Estimates, from a fitted model

# ML-estimated energy gap [eV]; ML-estimated highest optical phonon frequency [cm-1]
Cs3Sb0.23Bi1.77Cl9 3.02 300
AsSiRu 0.81 460
Tb2Gd2CoIrO9 1.07 681
Sc3ONS2 2.40 598
AgF0.2Cl0.8 3.01 201
K2Ag2SiO4 2.95 914
LiY2ScSe3O8 4.11 792
FeCu2SiO4 [Pmn21] 2.54 909
Ba3Ho2(AsS4)4 2.48 454
N0.05Li0.95TaO3 4.30 930
KFeTe3O8 2.60 786
SnHgS2 [Pnma] 1.55 315
Hg0.95Zn0.05O 2.18 618
SrZr2SnO6 3.52 745
TbTa2BiO8 3.42 868
CdBiS2BrCl2 2.27 399